Estimates from a network trained on simulations for possibly hypothetical materials (not first-principles results).

ML-r²SCAN run on RbHf2N3 in I4/mmm finished: atomisation energy per atom = 6.18 eV per atom
ML-r²SCAN run on Co2Te2As3P in R3 finished: atomisation energy per atom = 3.37 eV per atom
ML-r2SCAN+rVV10 run on Sn3Se2S2 in C2/m, #12 finished: atomisation energy per atom = 3.57 eV per atom
ML-r²SCAN run on YCaF4 in I41/a finished: atomisation energy per atom = 5.71 eV per atom
ML-r²SCAN run on NbO(AsO4) in Ima2 finished: atomisation energy per atom = 5.41 eV per atom
ML-r²SCAN run on Ac2CuGa3 in P6/mmm finished: atomisation energy per atom = 3.83 eV per atom
ML-r2SCAN+rVV10 run on TlCsSiS3 in P-1, #2 finished: atomisation energy per atom = 3.89 eV per atom
ML-r²SCAN run on Sn2MgCe in I-42m, #121 finished: atomisation energy per atom = 3.62 eV per atom
ML-r2SCAN+rVV10 run on Cs3BrF2 in P-3m1, #164 finished: atomisation energy per atom = 3.53 eV per atom
ML-r²SCAN run on Zn6Ga2O9 in R-3m finished: atomisation energy per atom = 4.06 eV per atom
ML-r²SCAN run on Bi4ON3 in P4/mmm finished: atomisation energy per atom = 3.14 eV per atom
ML-r2SCAN+rVV10 run on SnAg2BaTe2Se2 in C2, #5 finished: atomisation energy per atom = 3.52 eV per atom